A fitted model's guesses for materials that may not exist (not simulated directly).

[ML-r2SCAN meta-GGA] La5Pt4NiAl15 (I4mm): ratio of absorption cross-section to particle volume for a small sphere suspended in water at wavelengths of 400 to 700 nm = 18 μm²/μm³